Values estimated by a neural network.

Zr2Pd3 (Cmcm, orthorhombic) by ML-r2SCAN → interband contribution to ε_2 at 0.75 eV 42.2